Estimated by a model fitted to DFT

Compound & Theory & Remark & Interfacial work of separation [J m⁻²] \\
\hline
Ag(111) on a Si$_{2}$CN$_{4}$(100) substrate & estimated r²SCAN+rVV10 & this method failed a lab check: work of separation & 0.86 \\
Hf$_{5}$Si$_{3}$(0001) on a La$_{2}$GeI$_{2}$(0001) substrate & estimated r²SCAN+rVV10 & this method failed a lab check: work of separation & 1.08 \\
P6/mmm VB2(10-12) on Fmmm Rb2P3(111) & estimated r²SCAN+rVV10 & this method failed a lab check: work of separation & 1.51 \\
WC(10-10) on a Rh$_{2}$P(111) substrate & estimated r²SCAN+rVV10 & - & 3.85 \\
Cu(111) on a Cd$_{2}$GeAs$_{4}$(100) substrate & estimated r²SCAN+rVV10 & this method failed a lab check: work of separation & 1.67 \\
Fm-3m Co(100) on P4/mmm FeNi(001) & estimated r²SCAN+rVV10 & - & 6.64 \\
Hf$_{2}$Te(100) on an AlN(11-20) substrate & estimated r²SCAN+rVV10 & this method failed a lab check: work of separation & 1.35 \\
Fm-3m TiC(100) on P2/c InTaO4(11-1) & estimated r²SCAN+rVV10 & this method failed a lab check: work of separation & 1.24 \\
V$_{8}$N(100) on a Nb$_{3}$B$_{2}$(100) substrate & estimated r²SCAN+rVV10 & - & 5.38 \\
YCu$_{5}$(10-10) on an Ag$_{3}$Sn(001) substrate & estimated r²SCAN+rVV10 & - & 2.32 \\
Ta$_{3}$AlC$_{2}$(0001) on a CoSi$_{2}$(110) substrate & estimated r²SCAN+rVV10 & - & 4.97 \\
Fd-3m Ge(100) on Fdd2 Sr3P4(100) & estimated r²SCAN+rVV10 & - & 1.46 \\
P42/n Hf3Ge(100) on R-3m RbLaO2(10-14) & estimated r²SCAN+rVV10 & this method failed a lab check: work of separation & 1.59 \\
BaHfN$_{2}$(001) on a NaBiO$_{3}$(0001) substrate & estimated r²SCAN+rVV10 & - & 1.3 \\
YSb(100) on a CuRhO$_{2}$(01-12) substrate & estimated r²SCAN+rVV10 & this method failed a lab check: work of separation & 1.8 \\
PrMg(100) on a TaC(100) substrate & estimated r²SCAN+rVV10 & - & 2.16 \\
AuSn$_{4}$(010) on a HgIn(11-20) substrate & estimated r²SCAN+rVV10 & - & 0.95 \\
TiC(100) on a Ni$_{2}$B(110) substrate & estimated r²SCAN+rVV10 & - & 3.11 \\
Fm-3m Al(100) on R-3m CuRhO2(01-12) & estimated r²SCAN+rVV10 & this method failed a lab check: work of separation & 2.83 \\
TiN(100) on a GeSb$_{2}$Te$_{4}$(0001) substrate & estimated r²SCAN+rVV10 & this method failed a lab check: work of separation & 0.6 \\
fcc Co(111) on a Sr$_{3}$V$_{2}$O$_{8}$(0001) substrate & estimated r²SCAN+rVV10 & this method failed a lab check: work of separation & 0.59 \\
Rh(100) on a Ni$_{2}$Si(001) substrate & estimated r²SCAN+rVV10 & - & 4.83 \\
AlF$_{3}$(11-20) on a Ba$_{3}$MgNb$_{2}$O$_{9}$(11-20) substrate & estimated r²SCAN+rVV10 & - & 1.95 \\
TaSb$_{2}$(001) on a VH$_{2}$(110) substrate & estimated r²SCAN+rVV10 & - & 2.74 \\